Surrogate-model predictions

- NbRu (101) [P4/mmm]/NdCd (110) [Pm-3m]: ML-predicted r2SCAN+rVV10 work per unit area to separate the interface into two free surfaces 2.98 J/m²
- P63/mmc Zn(0001) on Pm-3n Nb3Te(110): ML-predicted r2SCAN+rVV10 work per unit area to separate the interface into two free surfaces 3.67 J/m²
- BeO2H2 (011) [P212121]/GaP (100) [F-43m]: ML-predicted r2SCAN+rVV10 work per unit area to separate the interface into two free surfaces 0.54 J/m²
- HfMo2 (100) [Fd-3m]/BaO (100) [Fm-3m]: ML-predicted r2SCAN+rVV10 (remark: this method failed a lab check: work of separation) work per unit area to separate the interface into two free surfaces 2.33 J/m²